A fitted model's guesses for real and hypothetical materials (not calculations):

compound  symmetry  method  remark  result
Nb3TaCr  C2/m, monoclinic  ML-r2SCAN meta-GGA  -  solar absorptance αs (opaque) 33 %
IrRbSe(PSe4)  Cm, monoclinic  ML-r²SCAN+U  -  CB1–CB2 separation within the CBM spin channel 0.3 eV
C12H8Br2O2S  C2/c, monoclinic  ML-r²SCAN+SOC  -  CB spin-splitting coefficient α 0.000 eV Å
SmCa3P3  P63/mmc  ML-r2SCAN meta-GGA  4f levels left out  predicted volume deformation potential of the minimum direct band gap 2.2 eV